Machine-learning estimates, not calculations

* MgO [Fm-3m], single In atom replacing Mg immediately neighbouring Ti occupying one Mg site: ML-HSE06 (remark: shallow levels aren't counted) E(+3/+2) − E_VBM 2.65 eV
* alpha-quartz silicon dioxide, vanadium interstitial next to germanium incorporated on the silicon sublattice: ML-HSE06 hybrid DFT (remark: shallow levels aren't counted) trap level Et − Ev (0/+) 4.8 eV
* hexagonal GaN, N at an interstitial site with the C_N substitutional defect as its nearest neighbour: estimated HSE06 (remark: shallow levels aren't counted) ε(+3/+2) above the valence band maximum 0.4 eV
* monoclinic ZrO2, nearest-neighbor pair of oxygen on the zirconium site and substitutional fluorine on the oxygen sublattice: ML-estimated HSE06 (remark: shallow levels aren't counted) thermodynamic charge transition level (0/-1) from the valence band 3.11 eV
* beta-Ga2O3 [C2/m], single O interstitial and the Li interstitial on neighbouring sites: ML-HSE06 (remark: shallow levels aren't counted) thermodynamic +2/+1 level above the valence band 0.97 eV
* quartz-type GeO2, 1NN complex of substitutional Ti on the Ge site with an extra Cl atom between lattice sites: ML-predicted HSE06 (remark: shallow levels aren't counted) E(+1/0) − E_VBM 3.35 eV
* polar orthorhombic HfO2, Ca_Hf-I_O complex: surrogate HSE06 (remark: shallow levels aren't counted) +3/+1 charge-state transition energy above the VBM 1.07 eV
* fluorite CeO2, N_O substitutional defect with Ta occupying one Ce site as its nearest neighbour: ML-predicted HSE06 (remark: shallow levels aren't counted) transition level for +4/+3 relative to the VBM 1.57 eV